Surrogate-model predictions

Formula; Functional; Remark; Work of interfacial separation [J m⁻²]
Ca2AsI(0001) (R-3m) covered by ZrTe(11-20) (P-6m2); surrogate r2SCAN+rVV10; this method failed a lab check: work of separation; 0.5
YbPd(111) (Pm-3m) covered by MgAu(111) (Pm-3m); surrogate r2SCAN+rVV10; -; 3
P63/mmc Cd(0001) on P42/mnm IrO2(100); surrogate r2SCAN+rVV10; -; 1.7
ZnTiO3(10-14) (R-3) covered by CaMoO4(001) (I4_1/a); surrogate r2SCAN+rVV10; -; 0.8
Al(111) (Fm-3m) covered by Ta5B6(010) (Cmmm); surrogate r2SCAN+rVV10; -; 3.6
Pm-3n Nb3Pt(110) on P63/mmc MnSb(10-10); surrogate r2SCAN+rVV10; -; 3.1
V(110) (Im-3m) covered by Cu3Al(100) (Pmmn); surrogate r2SCAN+rVV10; -; 4
Cu(110) (Fm-3m) covered by V2AlC(0001) (P6_3/mmc); surrogate r2SCAN+rVV10; -; 4.2
LaAlO3(110) (Pm-3m) covered by ScTaO4(110) (P2/c); surrogate r2SCAN+rVV10; -; 2.4
Li(110) (Im-3m) covered by LaNi2(100) (Fd-3m); surrogate r2SCAN+rVV10; -; 1.5
I-42m Cu2ZnGeS4(001) on Cmcm InPO4(011); surrogate r2SCAN+rVV10; -; 0.6
ZnSe(110) (F-43m) covered by YPt3(111) (Pm-3m); surrogate r2SCAN+rVV10; this method failed a lab check: work of separation; 1.4
P-6m2 WN(0001) on P63mc Ru7B3(0001); surrogate r2SCAN+rVV10; -; 6.8
Ba3SiO5(001) (I4/mcm) covered by K(100) (Im-3m); surrogate r2SCAN+rVV10; this method failed a lab check: work of separation; 0.8
P63/mmc AuSn(10-10) on I4/mmm ZrH2(101); surrogate r2SCAN+rVV10; -; 1.5
Ni3Sn4(001) (C2/m) covered by ZrTe3(001) (P2_1/m); surrogate r2SCAN+rVV10; -; 1
Nb3Si(110) (P4_2/n) covered by HfH2(101) (I4/mmm); surrogate r2SCAN+rVV10; -; 3.3
Ta2N(0001) (P-31m) covered by Ta2GaC(0001) (P6_3/mmc); surrogate r2SCAN+rVV10; -; 6.3
Ag2O(110) (Pn-3m) covered by Ba2ZnSb2(010) (Ibam); surrogate r2SCAN+rVV10; -; 1.7
AgCu2PS4(010) (Pmn2_1) covered by ScSi(001) (Cmcm); surrogate r2SCAN+rVV10; this method failed a lab check: work of separation; 1.3
P63/mcm Y5Ge3(0001) on P-3m1 Sb2Te(0001); surrogate r2SCAN+rVV10; -; 2.2
CaMg2N2(0001) (P-3m1) covered by Mo(111) (Im-3m); surrogate r2SCAN+rVV10; this method failed a lab check: work of separation; 2
Fm-3m Th(100) on R-3m KSmS2(0001); surrogate r2SCAN+rVV10; this method failed a lab check: work of separation; 0.6
YB2(11-20) (P6/mmm) covered by WSi2(001) (I4/mmm); surrogate r2SCAN+rVV10; -; 3.1
LaCuOS(101) (P4/nmm) covered by LuPd(111) (Pm-3m); surrogate r2SCAN+rVV10; this method failed a lab check: work of separation; 1.9
ScPt3(110) (Pm-3m) covered by Co2FeAl(110) (Fm-3m); surrogate r2SCAN+rVV10; -; 4.6
Cu2MgSiSe4(010) (Pmn2_1) covered by TlSbTe2(01-12) (R-3m); surrogate r2SCAN+rVV10; -; 0.3
Mg2Ge(111) (Fm-3m) covered by In(101) (I4/mmm); surrogate r2SCAN+rVV10; this method failed a lab check: work of separation; 0.9
NbGa3(112) (I4/mmm) covered by LiGa(111) (Fd-3m); surrogate r2SCAN+rVV10; -; 1.5
I4/mcm TiSb2(101) on P4/mmm PdHg(111); surrogate r2SCAN+rVV10; -; 2.1
Pa-3 PdAs2(100) on P63/mmc Pt2B(0001); surrogate r2SCAN+rVV10; -; 2.6
Ti(0001) (P6_3/mmc) covered by Ni2Ge(001) (Pnma); surrogate r2SCAN+rVV10; -; 5